Formula  Symmetry  Case  Functional  Remark  Result
Fe2CoPd2Au  P63mc  -  ML-r²SCAN  -  bulk modulus 173 GPa
melt-quenched amorphous SiBTiOxNy (Si:B:Ti = 68:17:15, O:N = 58:42)  -  -  ML-r2SCAN+rVV10  a learned potential made the glass  formation energy -2.08 eV/atom
rhodium sesquioxide (Rh2O3)  Pbcn  H(i) defect  ML-r2SCAN with HSE06 band edges  further charges may be stable  transition level above valence band (+1/0) 2.07 eV
melt-quenched amorphous TaMgOxNy (Ta:Mg = 89:11, O:N = 50:50)  -  -  ML-r2SCAN with HSE06's shift  a learned potential made the glass; this method failed a lab check  estimated Tauc gap 3.21 eV